Calculated results with some random noise added

cubic diamond (C), interstitial H atom and the V_C defect on neighbouring sites / approximate HSE06 / energy lowering upon pairing, v_C(-1) + H_i(0) → v_C–H_i(-1): 5.8 eV